## In<sub>0.1875</sub>Ga<sub>0.8125</sub>As<sub>0.6875</sub>P<sub>0.3125</sub>/In<sub>0.25</sub>Al<sub>0.75</sub>As<sub>0.125</sub>Sb<sub>0.875</sub> heterojunction, (001) orientation, at the in-plane lattice constant of GaSb
ML-HSE06 + spin-orbit coupling results
remark: this method failed a lab check
conduction band step from In<sub>0.1875</sub>Ga<sub>0.8125</sub>As<sub>0.6875</sub>P<sub>0.3125</sub> to In<sub>0.25</sub>Al<sub>0.75</sub>As<sub>0.125</sub>Sb<sub>0.875</sub>: 1.18 eV

## LaO<sub>3</sub>H<sub>3</sub> [P6<sub>3</sub>/m, hexagonal]
ML-r2SCAN+rVV10 results
rigidity modulus: 25.4 GPa

## GdSi on GaSb(001)
ML-DFT (r2SCAN) results
interfacial energy: 0.02 J m-2

## Cs2MnSnTe4 [Fddd]
ML-r2SCAN+rVV10 and PBEsol+U results
ε<sub>∞</sub>: 6.47